Machine-learning estimates for known or invented materials (not calculations).

Within ML-HSE06 + SOC, the Al0.875In0.125As/CdS0.5Se0.4375Te0.0625 interface, (110) orientation, at the in-plane lattice constant of InP (remark: this method failed a lab check) is found to have a barrier height for electrons going from In0.125Al0.875As to CdS0.5Se0.4375Te0.0625 of -0.89 eV.
Within ML-HSE06 + SOC, Si0.5Ge0.5/Si0.46875Ge0.53125 on Si0.75Ge0.25(001) (remark: this method failed a lab check) is found to have a barrier height for electrons going from Si0.5Ge0.5 to Si0.46875Ge0.53125 of 0.01 eV.
the In0.75Al0.1875Ga0.0625P/Ga0.875In0.125Sb interface, (001) orientation, at the in-plane lattice constant of GaAs was studied in ML-HSE06 + SOC (remark: this method failed a lab check), where its barrier height for electrons going from In0.75Al0.1875Ga0.0625P to In0.125Ga0.875Sb equals -0.05 eV.
Within ML-HSE06 + SOC, the Ga0.5625In0.4375As/In0.125Al0.875As0.625Sb0.375 interface, (001) orientation, at the in-plane lattice constant of InAs (remark: this method failed a lab check) is found to have a barrier height for electrons going from In0.4375Ga0.5625As to In0.125Al0.875As0.625Sb0.375 of 0.99 eV.
the AlAs/GaP0.875As0.125 interface, (001) orientation, at the in-plane lattice constant of CdS0.6875Se0.3125 was studied in ML-HSE06 + SOC (remark: this method failed a lab check), where its barrier height for electrons going from AlAs to GaAs0.125P0.875 equals -0.22 eV.
the Ga0.875Al0.125P/Al0.875In0.125As interface, (001) orientation, at the in-plane lattice constant of GaAs was studied in ML-HSE06 + SOC (remark: this method failed a lab check), where its barrier height for electrons going from Al0.125Ga0.875P to In0.125Al0.875As equals 0.14 eV.
Within ML-HSE06 + SOC, Zn0.8125Mg0.1875Se/In0.125Al0.8125Ga0.0625As0.5625Sb0.4375 on In0.625Al0.375As(001) (remark: this method failed a lab check) is found to have a barrier height for electrons going from Zn0.8125Mg0.1875Se to In0.125Al0.8125Ga0.0625As0.5625Sb0.4375 of 0.49 eV.
ZnTe/In0.5Ga0.5As on InP(001) was studied in ML-HSE06 + SOC (remark: this method failed a lab check), where its barrier height for electrons going from ZnTe to In0.5Ga0.5As equals -1.39 eV.
Within ML-HSE06 + SOC, the Ga0.5625In0.4375As/Al0.4375Ga0.5625As0.5Sb0.5 interface, (001) orientation, at the in-plane lattice constant of AlSb (remark: this method failed a lab check) is found to have a barrier height for electrons going from In0.4375Ga0.5625As to Al0.4375Ga0.5625As0.5Sb0.5 of 0.80 eV.
Within ML-HSE06 + SOC, Cd0.875Mg0.125Se/Al0.6875Ga0.3125Sb on GaSb(001) (remark: this method failed a lab check) is found to have a barrier height for electrons going from Cd0.875Mg0.125Se to Al0.6875Ga0.3125Sb of 1.14 eV.
Within ML-HSE06 + SOC, the Ge/Ge0.625Si0.375 interface, (110) orientation, at the in-plane lattice constant of Si0.125Ge0.875 (remark: this method failed a lab check) is found to have a barrier height for electrons going from Ge to Si0.375Ge0.625 of -0.06 eV.
Within ML-HSE06 + SOC, the Al0.9375Ga0.0625As0.8125P0.1875/Al0.9375In0.0625As interface, (001) orientation, at the in-plane lattice constant of GaAs (remark: this method failed a lab check) is found to have a barrier height for electrons going from Al0.9375Ga0.0625As0.8125P0.1875 to In0.0625Al0.9375As of 0.08 eV.
the Cd0.625Zn0.375Se/InAs interface, (110) orientation, at the in-plane lattice constant of InAs was studied in ML-HSE06 + SOC (remark: this method failed a lab check), where its barrier height for electrons going from Zn0.375Cd0.625Se to InAs equals -0.34 eV.
Hg0.1875Zn0.8125S0.4375Se0.5625/AlAs0.5625P0.4375 on GaAs(001) was studied in ML-HSE06 + SOC (remark: this method failed a lab check), where its barrier height for electrons going from Hg0.1875Zn0.8125S0.4375Se0.5625 to AlAs0.5625P0.4375 equals 0.30 eV.
the Ga0.9375In0.0625P/Hg0.625Cd0.1875Mg0.1875S0.875Se0.125 interface, (001) orientation, at the in-plane lattice constant of InP was studied in ML-HSE06 + SOC (remark: this method failed a lab check), where its barrier height for electrons going from In0.0625Ga0.9375P to Hg0.625Cd0.1875Mg0.1875S0.875Se0.125 equals -0.77 eV.
the In0.3125Al0.125Ga0.5625As/Mg0.375Hg0.625Se interface, (001) orientation, at the in-plane lattice constant of GaAs was studied in ML-HSE06 + SOC (remark: this method failed a lab check), where its barrier height for electrons going from In0.3125Al0.125Ga0.5625As to Hg0.625Mg0.375Se equals -0.73 eV.